Machine-learning estimates, not calculations

| formula | method | remark | ideal work of separation (W_sep) [J/m^2] |
|---|---|---|---|
| K2PtS2 (011) (Immm) on Si (110) (Fd-3m) | estimated r2SCAN+rVV10 | - | 0.4 |
| Zr2InN (0001) (P63/mmc) on Na2PtO2 (001) (Immm) | estimated r2SCAN+rVV10 | this method failed a lab check: work of separation | 2 |
| Ti5Al2C3 (0001) (R-3m) on PrPt2 (111) (Fd-3m) | estimated r2SCAN+rVV10 | - | 3.8 |
| GaSb (100) (F-43m) on BaZnO2 (10-12) (P3121) | estimated r2SCAN+rVV10 | - | 1.3 |
| V3B2 (201) (P4/mbm) on KLaS2 (10-14) (R-3m) | estimated r2SCAN+rVV10 | this method failed a lab check: work of separation | 1.4 |
| Nd (0001) (P63/mmc) on IrGe4 (0001) (P3121) | estimated r2SCAN+rVV10 | - | 3.1 |
| Fm-3m TiN(100) on I4/mmm Pa(101) | estimated r2SCAN+rVV10 | - | 3.1 |
| Pm-3m RuAl(111) on P-62m Pd2Si(10-10) | estimated r2SCAN+rVV10 | - | 4.2 |
| NbTe2 (20-1) (C2/m) on ZrO2 (111) (Fm-3m) | estimated r2SCAN+rVV10 | this method failed a lab check: work of separation | 0.4 |
| Tl (10-11) (P63/mmc) on Ca4As2O (101) (I4/mmm) | estimated r2SCAN+rVV10 | this method failed a lab check: work of separation | 0.8 |
| FePd (001) (P4/mmm) on HfSe3 (001) (P21/m) | estimated r2SCAN+rVV10 | this method failed a lab check: work of separation | 1.9 |
| Pm-3m SrTl(110) on Pbca PdS2(001) | estimated r2SCAN+rVV10 | this method failed a lab check: work of separation | 1 |
| La (0001) (P63/mmc) on NaI (100) (Fm-3m) | estimated r2SCAN+rVV10 | this method failed a lab check: work of separation | 0.5 |
| CoPt (101) (P4/mmm) on NbRu (111) (P4/mmm) | estimated r2SCAN+rVV10 | - | 4.4 |
| P42/mnm MgF2(110) on F-43m LiZnN(100) | estimated r2SCAN+rVV10 | - | 0.6 |
| Ir3Si (001) (I4/mcm) on ZrN (100) (Fm-3m) | estimated r2SCAN+rVV10 | - | 3.7 |